# Estimates from a network trained on simulations for real and hypothetical materials (not simulated directly)

| Crystal | Symmetry | Case | Method | Remark | Result |
|---|---|---|---|---|---|
| monoclinic AlB₂F₁₁KLu | Pc | - | ML-r2SCAN | - | hole mass 12.4 m_e |
| Na2ZnSnO4 | Pc | - | ML-r2SCANh | without LO-TO splitting | highest zone-center phonon frequency 673 cm-1 |
| amorphous SiO2/HfO2 with an oxide layer of 75% Zr and 25% Ta | - | - | ML-r2SCAN | a learned potential made the glass; this method failed a lab check; the HfO2 is largely crystalline | threshold shift -0.100 V |
| orthorhombic HfO₅Y₂ (1 0 0) | Pnma | - | ML-r2SCAN | - | ionization energy 6.02 eV |
| monoclinic Cl₆Nd₄Se₃ | C2/c | - | ML-r2SCAN and r2SCAN+rVV10 | - | static dielectric constant 15.7 |
| PH13C6SeO3 | Cmm2 | - | ML-r2SCAN+rVV10 | - | mean electron effective mass 2.51 m_e |
| phase III KNO₃(11-20) on top of α-Cr₂O₃(0001) | - | - | ML-r2SCAN+rVV10 with HSE06 band edges | - | valence offset (film less substrate) -2.08 eV |
| monoclinic Fe₃Ge₃O₁₄Si₂Ti₂ | C2/c | - | ML-r2SCAN | - | shear modulus 37.9 GPa |
| cubic Y | Fm-3m | dilute-limit Pd incorporation | ML-r2SCAN | - | heat of solution from its element -1.04 eV |
| orthorhombic B₆Nb₅ | Cmmm | - | ML-r2SCAN | - | phonon-limited resistivity at 300 K 11.4 μΩ cm |
| non-crystalline silicon lanthanum oxynitride (Si₀.₈La₀.₂O₀.₇₆N₀.₇₆) | - | - | ML-r2SCAN | a learned potential made the glass | static dielectric constant 10.8 |
| orthorhombic Fe₈MnPd₆Sc₄ | Pmm2 | - | ML-r2SCAN | - | plasma frequency 3.25 eV |
| non-crystalline Si₀.₈₃La₀.₁₇Ox | - | - | ML-r2SCAN | a learned potential made the glass | predicted gap with tail states 4.55 eV |
| monoclinic Cd₄P₂Sb₇Si₄Ti | C2 | - | ML-GW (G0W0 from HSE06) | - | predicted band gap 0.91 eV |
| SrZn2Ga4S9 | P-1 | (01-2) surface | ML-r2SCAN | - | ionization energy 6.06 eV |
| orthorhombic CaMgS₂ | Pbcn | - | ML-HSE06 | - | electronic permittivity 4.52 |